Estimates from a network trained on simulations for materials that may not exist (not first-principles results)

Cd0.0625Zn0.9375O/In0.125Al0.4375Ga0.4375N heterojunction on Cd0.125Zn0.875O(0001) | ML-HSE06 with spin–orbit coupling (remark: this method failed a lab check) | band offset CBM(second layer) − CBM(first layer) 0.6 eV
CaZrCl6 [C2/m] | ML-r²SCAN+rVV10 | electron effective mass 2.2 m_e
Lu7Ga21Bi2PbO46 [Pna2_1] | ML-DFT-r2SCAN (remark: without LO-TO splitting) | highest-frequency Γ mode without LO–TO splitting 792 cm⁻¹
Mg(0001)/β-gallia-type Al2O3(100) | ML-r²SCAN+rVV10 with HSE06 band edges | barrier height Φ_Bn 2.0 eV
BaPa2O6(SO3) [Pcca] | ML-GW (G0W0 from HSE06) | estimated E_gap 6.2 eV
gillespite-type BaCrSi4O10, at T = 300 K | ML-r²SCAN+U | lattice thermal conductivity without isotope scattering 1.4 W/mK
YBO2Se [Cmc2_1], Mg dopant on an Y site (Mg_Y) | ML-r²SCAN with HSE06 band edges (remark: further charges may be stable) | (0/-) level relative to the valence band maximum 0.8 eV
(100)-oriented HfTaNbON4 surface [Cmc2_1], from the bulk band edges | ML-DFT-HSE06 | valence band maximum below the vacuum level 6.1 eV